Learned estimates of DFT results

the Zr4ON(111) surface in P2/m, No. 10 was studied in ML-r2SCAN+rVV10, where its surface energy equals 2.1 J/m².

the Ce8Al32Sn16PdRh7(100) surface in I4mm, No. 107 was studied in ML-r²SCAN, where its surface energy equals 1.0 J/m².

the CuHgTe2(114) surface in I-42d, No. 122 was studied in ML-r2SCAN+rVV10, where its surface energy equals 0.4 J/m².

The (0001) surface of MgPt3O7 in R-3 was studied in ML-r²SCAN, where its surface energy equals 0.2 J/m².

The (11-21) surface of TiAl5 in P6322 was studied in ML-r²SCAN, where its surface energy equals 1.3 J/m².

the InAl3Se4(001) surface in Pnma, No. 62 was studied in ML-r2SCAN+rVV10, where its surface energy equals 0.2 J/m².

the Lu2In3P5(110) surface in Cmc2_1, No. 36 was studied in ML-r²SCAN, where its surface energy equals 0.7 J/m².

The (100) surface of AlGa3Ni3O9 in Pmmn was studied in ML-r²SCAN, where its surface energy equals 1.5 J/m².

Within ML-r²SCAN, the CsY2Si2P2(10-14) surface in P-3m1, No. 164 is found to have a surface energy of 0.5 J/m².

the Ac6PtCu(210) surface in Pm-3, No. 200 was studied in ML-r²SCAN, where its surface energy equals 0.7 J/m².

the Eu3Mn7Co7S25(01-1) surface in P-1, No. 2 was studied in ML-r²SCAN, where its surface energy equals 0.6 J/m².

Within ML-r²SCAN, the ScB(100) surface in Pm-3m, No. 221 is found to have a surface energy of 1.5 J/m².

Within ML-r²SCAN, the KIn3S5(201) surface in C2/m, No. 12 is found to have a surface energy of 0.3 J/m².

Within ML-r²SCAN, the YMn4As2(211) surface in P4_2/mnm, No. 136 is found to have a surface energy of 1.1 J/m².

Within ML-r²SCAN, the SrLa2In3(112) surface in P4/mmm, No. 123 is found to have a surface energy of 0.8 J/m².

Within ML-r²SCAN, the NiOsTe4(010) surface in P2_1/c, No. 14 is found to have a surface energy of 0.7 J/m².

Within ML-r²SCAN, the Cs3K2PuF9(10-12) surface in P-3m1, No. 164 is found to have a surface energy of 0.3 J/m².

The (110) surface of NiPd6Ag in P4/mmm was studied in ML-r²SCAN, where its surface energy equals 1.6 J/m².

the Zr4BN3(01-18) surface in R-3m, No. 166 was studied in ML-r²SCAN, where its surface energy equals 1.6 J/m².

the PbY2Te4(10-1) surface in P2/m, No. 10 was studied in ML-r2SCAN+rVV10, where its surface energy equals 0.4 J/m².

the Mo4CAs3(10-17) surface in P6_3/mmc, No. 194 was studied in ML-GGA-PBEsol, where its surface energy equals 2.1 J/m².

the Ti2PoO6(10-10) surface in P-31m, No. 162 was studied in ML-r²SCAN, where its surface energy equals 0.8 J/m².

Within ML-r²SCAN, the MoCrP2(130) surface in Imm2, No. 44 is found to have a surface energy of 1.8 J/m².

the BaGeSe2(01-1) surface in P1, No. 1 was studied in ML-r2SCAN+rVV10, where its surface energy equals 0.4 J/m².